Approximate values from a learned model for materials that may not exist (not calculations)

We ran ML-r2SCAN+rVV10 on a-Sn<sub>16.9</sub>Hf<sub>13.9</sub>Ga<sub>3</sub>O<sub>66.2</sub> (remark: a learned potential made the glass) and found that its ΔE<sub>f</sub> is -2.55 eV/atom.
We ran ML-HSE06 on C on O's site in Al2O3 (Pbcn) (remark: further charges may be stable) and found that its trap level E<sub>t</sub> − E<sub>v</sub> (+/0) is 3.29 eV.
We ran ML-HSE06 on the (001) surface of Rb2VF5 (P4/mmm) (from the bulk band edges) and found that its ionisation energy is 4.52 eV.
When monolayer phosphorene on Zn(10-10) is calculated with ML-r2SCAN+rVV10, the work of separation without relaxation is 0.51 J m⁻².
We ran ML-r2SCAN on the (10-10) surface of Hf4InGaP2 (P-6m2) and found that its γ<sub>surf</sub> is 1.43 J m⁻².
When amorphous Si51Na30Ga19 oxide is calculated with ML-r2SCAN+rVV10 (remark: a learned potential made the glass), the ΔE<sub>f</sub> is -2.64 eV/atom.
We ran ML-r2SCAN on CaRh<sub>2</sub>Al<sub>2</sub> (P4/nmm) and found that its shear elastic modulus is 34.6 GPa.
We ran an ML model of a dielectric-dependent hybrid+SOC on KTa0.25Sb0.75O3/Ba0.5Pb0.5TiO3 on Ba0.5Pb0.5TiO3(001) (remark: this method failed a lab check) and found that its conduction band step from KTa<sub>0.25</sub>Sb<sub>0.75</sub>O<sub>3</sub> to Ba<sub>0.5</sub>Pb<sub>0.5</sub>TiO<sub>3</sub> is 0.85 eV.
When Au migration by the interstitial mechanism in YAu2Ge2 (I4/mmm) (path: the easiest) is calculated with ML-r2SCAN on a learned potential's paths, the barrier height for migration is 0.20 eV.
We ran ML-r2SCAN on ZrOSe (P2<sub>1</sub>3) and found that its shear elastic modulus is 58 GPa.
When Co<sub>2</sub>MnGa (111) (Fm-3m) is calculated with ML-r2SCAN, the vacuum work function is 4.21 eV.
When Li3TbU2 (C2/m) is calculated with ML-r2SCAN, the bulk elastic modulus is 33.2 GPa.